Machine-learning estimates, not calculations

Crystal & Symmetry & Case & Theory & Result \\
\hline
cubic GaAs & - & magnesium-calcium pair (MgGa–CaGa) & estimated hybrid DFT (HSE06) & pairing energy (neutral pair from neutral constituents, isolated defects minus complex) 0.06 eV \\
zircon-type ZrSiO₄ & - & calcium-silver pair (CaSi–AgZr) & ML-predicted hybrid DFT (HSE06) & pairing energy ((Ag_Zr-Ca_Si)⁵⁻ formed from Ag_Zr³⁻ + Ca_Si²⁻, isolated defects minus complex) -1.51 eV \\
rhombohedral LaAlO₃ & - & sodium-magnesium pair (NaAl–MgLa) & ML-predicted hybrid DFT (HSE06) & pairing energy ((Mg_La-Na_Al)⁻ formed from Mg_La⁻ + Na_Al⁰, isolated defects minus complex) 1.1 eV \\
wurtzite GaN & P63mc & Sn on Ga's site next to interstitial Be & ML-estimated hybrid DFT (HSE06) & pairing energy ((Sn_Ga-Beᵢ)³⁺ formed from Sn_Ga⁺ + Beᵢ²⁺, isolated defects minus complex) -1.06 eV \\
bixbyite Y₂O₃ & - & sulfur-sulfur pair (SO–SO) & surrogate hybrid DFT (HSE06) & pairing energy ((S_O-S_O)⁻ formed from S_O⁻ + S_O⁰, isolated defects minus complex) 0.37 eV \\
rutile GeO₂ & - & hydrogen-chromium pair (Hᵢ–Crᵢ) & ML-estimated hybrid DFT (HSE06) & pairing energy (neutral pair from neutral constituents, isolated defects minus complex) 0.81 eV \\
InGaZnO₄ & P2/m & hydrogen-lanthanum pair (Hᵢ–La_Ga), ordered alloy phase & ML-predicted hybrid DFT (HSE06) & pairing energy (neutral pair from neutral constituents, isolated defects minus complex) 0.28 eV \\
quartz (SiO₂) & P3₂21 & sodium-hydrogen pair (Naᵢ–Hᵢ) & ML-estimated hybrid DFT (HSE06) & pairing energy (neutral pair from neutral constituents, isolated defects minus complex) 4.47 eV \\
baddeleyite (ZrO₂) & - & carbon-tellurium pair (Cᵢ–Te_O) & ML-predicted hybrid DFT (HSE06) & pairing energy ((Te_O-Cᵢ)⁺ formed from Te_O⁰ + Cᵢ⁺, isolated defects minus complex) 0.64 eV \\
4H-SiC & - & nitrogen-chlorine pair (NC–ClC) & ML-hybrid DFT (HSE06) & pairing energy ((Cl_C-N_C)³⁺ formed from Cl_C²⁺ + N_C⁺, isolated defects minus complex) -0.68 eV \\
cubic GaP & - & strontium-indium pair (SrGa–InGa) & surrogate hybrid DFT (HSE06) & pairing energy ((In_Ga-Sr_Ga)⁰ formed from In_Ga⁰ + Sr_Ga⁰, isolated defects minus complex) 0.04 eV \\
diamond-cubic Ge & - & copper-arsenic pair (Cuᵢ–As_Ge) & surrogate hybrid DFT (HSE06) & pairing energy ((As_Ge-Cuᵢ)⁰ formed from As_Ge⁺ + Cuᵢ⁺ + 2 e⁻, isolated defects minus complex) 0.1 eV \\
wurtzite AlN & P63mc & Cl on N's site next to Ga on Al's site & surrogate hybrid DFT (HSE06) & pairing energy (Fermi energy at the conduction band edge, isolated defects minus complex) 0.67 eV \\
zinc-blende InP & F-43m & iron-fluorine pair (FeIn–FP) & ML-predicted hybrid DFT (HSE06) & pairing energy ((F_P-Fe_In)⁺ formed from F_P²⁺ + Fe_In⁻, isolated defects minus complex) 1.21 eV \\
cubic BAs & F-43m & sodium-carbon pair (NaB–CAs) & ML-estimated hybrid DFT (HSE06) & pairing energy ((C_As-Na_B)²⁻ formed from C_As⁻ + Na_B⁻, isolated defects minus complex) 0.64 eV \\
C & Fd-3m & copper-oxygen pair (Cuᵢ–O_C) & estimated hybrid DFT (HSE06) & pairing energy (neutral pair from neutral constituents, isolated defects minus complex) 3.38 eV \\
bixbyite In₂O₃ & Ia-3 & hydrogen-sulfur pair (Hᵢ–S_O) & estimated hybrid DFT (HSE06) & pairing energy ((S_O-Hᵢ)⁷⁺ formed from S_O⁶⁺ + Hᵢ⁺, isolated defects minus complex) -1.63 eV \\
HfO₂ & Pca2₁ & tin-bromine pair (SnHf–BrO) & ML-hybrid DFT (HSE06) & pairing energy ((Br_O-Sn_Hf)⁴⁺ formed from Br_O³⁺ + Sn_Hf⁺, isolated defects minus complex) 0.08 eV \\
alpha-Al2O3 & R-3c & Na on Al's site next to interstitial C & estimated hybrid DFT (HSE06) & pairing energy (Fermi energy at the conduction band edge, isolated defects minus complex) -0.97 eV \\
monoclinic Ga₂O₃ & - & lithium-molybdenum pair (Liᵢ–Mo_Ga) & estimated hybrid DFT (HSE06) & pairing energy (Fermi energy at mid-gap, isolated defects minus complex) -0.35 eV \\
diamond cubic Si & - & iron-bismuth pair (Feᵢ–Bi_Si) & ML-hybrid DFT (HSE06) & pairing energy (neutral pair from neutral constituents, isolated defects minus complex) 0.09 eV \\
sinoite (Si₂N₂O) & - & lutetium-fluorine pair (LuSi–FO) & estimated hybrid DFT (HSE06) & pairing energy (Fermi energy at mid-gap, isolated defects minus complex) 2.03 eV \\
rutile SnO₂ & - & magnesium-gallium pair (MgSn–GaSn) & ML-predicted hybrid DFT (HSE06) & pairing energy (neutral pair from neutral constituents, isolated defects minus complex) 1.05 eV \\
tungstenite (WS₂) & P6₃/mmc & fluorine-nitrogen pair (Fᵢ–N_S) & estimated hybrid DFT (HSE06) & pairing energy (Fermi energy at mid-gap, isolated defects minus complex) -0.26 eV \\
alpha-SnO & P4/nmm & silicon-fluorine pair (SiSn–FO) & surrogate hybrid DFT (HSE06) & pairing energy ((F_O-Si_Sn)⁺ formed from F_O⁺ + Si_Sn⁰, isolated defects minus complex) 0.08 eV \\
cubic Sc₂O₃ & - & lithium-beryllium pair (Liᵢ–Be_Sc) & ML-estimated hybrid DFT (HSE06) & pairing energy (neutral pair from neutral constituents, isolated defects minus complex) 5.52 eV \\
HfZrO₄ & Pc & manganese-yttrium pair (Mnᵢ–Y_Zr), ordered alloy phase & estimated hybrid DFT (HSE06) & pairing energy ((Y_Zr-Mnᵢ)²⁺ formed from Y_Zr⁻ + Mnᵢ³⁺, isolated defects minus complex) 0.73 eV \\
wurtzite ZnO & - & potassium incorporated on the zinc sublattice neighboring chlorine incorporated on the oxygen sublattice & ML-predicted hybrid DFT (HSE06) & pairing energy ((Cl_O-K_Zn)⁺ formed from Cl_O⁺ + K_Zn⁻ + h⁺, isolated defects minus complex) 0.67 eV \\
BN & F-43m & F on N's site next to Sc on B's site & ML-predicted hybrid DFT (HSE06) & pairing energy ((F_N-Sc_B)²⁺ formed from F_N²⁺ + Sc_B⁰, isolated defects minus complex) 1.26 eV \\
2H-MoS2 & P63/mmc & C on Mo's site next to O on S's site & ML-estimated hybrid DFT (HSE06) & pairing energy (Fermi energy at mid-gap, isolated defects minus complex) 0.27 eV \\
cubic CdTe & - & germanium-bromine pair (GeCd–BrTe) & estimated hybrid DFT (HSE06) & pairing energy ((Br_Te-Ge_Cd)⁺ formed from Br_Te⁺ + Ge_Cd⁰, isolated defects minus complex) 0.54 eV \\
CuAu-type InGaAs₂ & - & rhenium-germanium pair (ReGa–GeGa), ordered alloy phase & ML-predicted hybrid DFT (HSE06) & pairing energy ((Ge_Ga-Re_Ga)⁺ formed from Ge_Ga⁺ + Re_Ga⁰, isolated defects minus complex) 0.02 eV \\